Within ML-r²SCAN+rVV10, In₂BAsSe₃ [Cm, monoclinic] is found to have an electron band mass of 0.16 m_0.

Within ML-r2SCAN, the rubidium sodium osmium oxide Rb₂Na₂OsO₆ [C2/m, monoclinic] is found to have a heat of formation of -1.5 eV per atom.